Crystal	Functional	Remark	Dens. [g/cm3]
amorphous HfO2-Ta2O5-Al2O3-ZrO2 (molar ratio 72.3:15.1:5.4:7.2)	ML-r2SCAN+rVV10	a learned potential made the glass	8.4